The C–Mn exchange defect in AlMn$_2$C (space group P6$_3$/mmc) (charge: 0) was studied in ML-r2SCAN, where its antisite pair formation energy (nearby sites) equals 5.10 eV.